compound; theory; remark; work of separation [J m⁻²]
W₅Si₃(110)/ZnTiO₃(0001) interface; ML-r2SCAN+rVV10; this method failed a lab check; 1.76
PrCd(100)/CrO₂(100) interface; ML-r2SCAN+rVV10; this method failed a lab check; 4.84
P63mc AlN(10-10) on P4/nmm BaHfN2(001); ML-r2SCAN+rVV10; this method failed a lab check; 1.57
Fm-3m TiN(100) on R-3m RbTbS2(10-14); ML-r2SCAN+rVV10; this method failed a lab check; 0.67
Fm-3m TiN(100) on P63/mmc SrCuAs(10-12); ML-r2SCAN+rVV10; this method failed a lab check; 1.00
CaTe(100)/Ru(0001) interface, lattice match 2; ML-r2SCAN+rVV10; this method failed a lab check; 1.69
Pt(100)/MgTe(112̄0) interface; ML-r2SCAN+rVV10; this method failed a lab check; 2.19
ScS(100)/Fe(110) interface; ML-r2SCAN+rVV10; this method failed a lab check; 2.14
Ta₂Se(001)/Cu₃NbS₄(100) interface; ML-r2SCAN+rVV10; this method failed a lab check; 0.64
ScAl₃(111)/Pr₂O₂Se(0001) interface; ML-r2SCAN+rVV10; this method failed a lab check; 1.18
Sb₂Se₃(100)/MgMoO₄(110) interface; ML-r2SCAN+rVV10; this method failed a lab check; 0.24
Cu₃Ge(001)/Pd₇Se₂(100) interface, lattice match 2; ML-r2SCAN+rVV10; this method failed a lab check; 2.61
Ti₃B₄(001)/hexagonal La(0001) interface; ML-r2SCAN+rVV10; this method failed a lab check; 2.23
SrS(100)/SnTe(100) interface; ML-r2SCAN+rVV10; this method failed a lab check; 0.54
ZrN(100)/NbPd₃(001) interface; ML-r2SCAN+rVV10; this method failed a lab check; 2.97
Mn₂Au(110)/TlSe(110) interface; ML-r2SCAN+rVV10; this method failed a lab check; 1.24
Cd(0001)/cubic NbN(100) interface; ML-r2SCAN+rVV10; this method failed a lab check; 1.08
SnO₂(101)/Sr₂SnS₄(010) interface; ML-r2SCAN+rVV10; this method failed a lab check; 0.94
TeO₂(100)/LiI(100) interface, lattice match 2; ML-r2SCAN+rVV10; this method failed a lab check; 0.39
YInO₃(101̄0)/Mo₂N(001) interface; ML-r2SCAN+rVV10; this method failed a lab check; 2.17
CuSe₂(010)/ZrTe(101̄0) interface; ML-r2SCAN+rVV10; this method failed a lab check; 0.39
W₂C(111)/hexagonal MoTe₂(0001) interface; ML-r2SCAN+rVV10; this method failed a lab check; 1.46
Au(110)/KBr(100) interface, lattice match 2; ML-r2SCAN+rVV10; this method failed a lab check; 0.48
BiOBr(001)/YAlO₃(110) interface, lattice match 3; ML-r2SCAN+rVV10; this method failed a lab check; 0.36